Machine-learning estimates, not calculations

surrogate r2SCAN+rVV10 run on tetragonal Zr9S2 (001) on a tetragonal InBi (001) substrate finished: work of separation = 2.5 J/m²